Estimated by a model fitted to DFT

Q: What does surrogate r²SCAN+rVV10 give for P4/mmm MnPt(101) on P63/mmc Ru(0001)?
A: The work of separation is 4.6 J/m².